Machine-learning estimates, not calculations

According to ML-HSE06, interstitial phosphorus diffusion in cubic cadmium telluride (CdTe) (F-43m) (zinc-blende, q=-1) has a migration barrier of 0.76 eV.